# Properties predicted by machine learning

ML-DD-RSH-CAM predicts that a Sr-on-N antisite in SrAlSiN3 in Cc (remark: further charges may be stable) has a (+/0) defect level above the top of the valence band of 3.4 eV.